These notes report only estimates from a machine-learned model of what the named methods would give, not calculations or measurements. Some random noise has been added.

The value we adopt for the ML-estimated r2SCAN interface segregation energy (referenced to the dopant inside the semiconductor, negative if the best interface site attracts it) of the PtGe2 (CaCl2 type)/Si(110) heterointerface hosting Ga on a host lattice site (remark: an idealized interface) is -0.8 eV.
According to ML-estimated r2SCAN, the interface segregation energy (lowest-energy interface site minus semiconductor bulk site) for the Al/Ge(001) heterointerface hosting the Cl_i defect (remark: an idealized interface) equals -2.7 eV.
Applied to one Ga atom in place of a host Ge atom placed at the RhSi-on-Ge(110) interface (remark: an idealized interface), ML-estimated r2SCAN gives the segregation energy (energy change on moving the dopant from inside the semiconductor to its most stable interface site) as -0.73 eV.
ML-estimated r2SCAN puts the segregation energy for a substitutional S atom at the PdSi/Ge(001) interface (remark: an idealized interface) at -3.0 eV.
Estimated segregation energy (best interface site versus semiconductor bulk, negative values favour pile-up) for one Ag atom in an interstitial position located at the Si(111)/Y3Ge5 (AlB2 type with ordered vacancies) boundary (remark: an idealized interface) (ML-estimated r2SCAN): -0.45 eV.
In the ML-estimated r2SCAN description of interstitial Ag sitting between the VGe2 film and the Si(001) surface (remark: an idealized interface), the segregation energy (final minus initial energy as the dopant leaves the semiconductor interior for the best interface site) is -2.3 eV.
Question: For substitutional N on the Ge site at an interface site in the RhSi/Ge(001) stack (remark: an idealized interface), what is the segregation energy (minimum dopant energy over interface sites minus its energy within the semiconductor) in ML-estimated r2SCAN? Answer: about -2.0 eV.
Based on ML-estimated r2SCAN, the best-site segregation energy for a single O interstitial at the Pb/Si(001) interface (remark: an idealized interface) is estimated at -0.7 eV.
If you need the dopant segregation energy for the Ca/Si(110) interface with a single Cr interstitial (remark: an idealized interface), ML-estimated r2SCAN gives -1.4 eV.
Next is the Zn_i defect sitting between the V3Ge film and the Si(110) surface (remark: an idealized interface), where ML-estimated r2SCAN puts the interfacial segregation energy (energy at the preferred interface site, taking the semiconductor interior as zero) at about -2.1 eV.
For one Co atom in an interstitial position at the interface between HfGe and Si(111) (remark: an idealized interface), the ML-estimated r2SCAN dopant segregation energy (positive if the dopant prefers the semiconductor interior to every interface site) is -3.1 eV.
